# Output of a DFT surrogate for real and hypothetical materials (not calculations)

[ML-r²SCAN+rVV10] single-layer SnSe2 on a TiN(100) electrode: unrelaxed work of separation = 1.16 J/m²